Q: What does an ML model of a dielectric-dependent hybrid+SOC give for the junction between SrHf<sub>0.5</sub>Sn<sub>0.5</sub>O<sub>3</sub> and LaAl<sub>0.75</sub>Y<sub>0.25</sub>O<sub>3</sub> on a (001) NdGaO<sub>3</sub> substrate (remark: this method failed a lab check)?
A: The hole barrier from the first layer into the second is -0.6 eV.

Q: What does an ML model of a dielectric-dependent hybrid+SOC give for the BiScO₃/BiAl₀.₅Lu₀.₅O₃ heterojunction grown on BiScO₃(001) (remark: this method failed a lab check)?
A: The hole barrier from the first layer into the second is 0.2 eV.